Estimated by a model fitted to DFT

crystal; theory; remark; work of separation [J/m2]
I4/mmm Gd2BiO2(001)/Pnma Sb2S3(101); ML-r2SCAN+rVV10; this method failed a lab check: work of separation; 2.27